Estimated by a model fitted to DFT

compound	symmetry	case	functional	remark	result
monoclinic InGaZnO4	P2/m	V_Ga–Sc_Zn complex, atomically ordered alloy	ML-estimated DFT-HSE06	shallow levels aren't counted	ε(1-/1+) − Ev 1.29 eV
rock-salt MgO	-	Zn_Mg–Al_Mg complex	ML-DFT-HSE06	-	pair binding energy for n-type limit, EF = Ec (energy released on pairing) 0.65 eV